YPtAuMg5 (P-4m2)
functional: ML-r2SCAN meta-GGA
volume-specific absorption cross-section σ_abs/V of a small sphere in H₂O (700–1350 nm): 3.74 μm²/μm³

Pt(IO3)4 (P-1)
functional: ML-r²SCAN+rVV10
F_vib(600 K): -64 meV per atom